According to ML-r²SCAN with HSE06 band edges, iron substituting for zirconium in calcium zirconium oxide (CaZrO3) in Pnma (remark: further charges may be stable) has an ε(0/-) − E_v of 1.9 eV. At the ML-HSE06 level, AgZnPS4 in I-4 shows a high-frequency dielectric constant ε_∞ of 5.2. At the ML-r²SCAN with HSE06 band edges level, a hydrogen interstitial in Na2MoO3(SeO3) in P2_13 (at the defect's most favorable μ limit) (remark: further charges may be stable) shows a formation energy for E_F in the middle of the band gap of 0.5 eV. According to ML-HSE06, Y9Zr7B3N13 in C2/m has a predicted VBM–CBM gap of 0.0 eV. According to ML-r²SCAN, the (010) surface of CdAl2O4 in Pccn has an ionization energy of 6.0 eV. According to ML-r²SCAN, YbCuIn2 in R-3m has a shear modulus of 34 GPa. At the ML-r²SCAN level, amorphous Si58Ti34La8 oxide (remark: a learned potential made the glass) shows a ΔE_f of -3.0 eV atom⁻¹. At the ML-r²SCAN level, the neutral oxygen vacancy in SnSb32O47 in P1 (oxygen chemical potential at its upper limit) shows a defect formation energy of 2.0 eV. At the ML-r²SCAN+rVV10 level, Mo(110) on B-ended NbB2(0001) (aluminium diboride structure) (remark: this method failed a lab check) shows an interface separation energy of 5.5 J/m2. According to ML-HSE06, CsTlFe2F8 in C2/c has a high-frequency dielectric constant ε_∞ of 2.6. According to ML-r²SCAN+rVV10, PdF in R-3m has a shear modulus of 20 GPa. According to ML-r²SCAN, SrReTeO6 in P-31c has a formation energy per atom of -1.8 eV atom⁻¹. According to ML-r²SCAN, Mn4GaBiRu2N2 in P2_1/m has a resistivity ρ at 300 K of 75 μΩ-cm. According to ML-r²SCAN+rVV10, Ag2BeSnTe4(130) surface in I-4 has an ionization energy of 5.3 eV. At the ML model of the study of a defect (r²SCAN, against HSE06's band edges) level, a boron interstitial in iridium dinitride (IrN2) in P2_1/c (remark: further charges may be stable) shows an E_f(defect) at E_F = (E_V + E_C)/2 for the most favorable chemical potentials of 6.1 eV. At the ML-r²SCAN+rVV10 with HSE06 band edges level, Cu2ZnSiTe4 (110) [I-42m]/BaZrN2 (001) [P4/nmm] shows a valence-band offset (Cu2ZnSiTe4 minus BaZrN2) of -0.2 eV.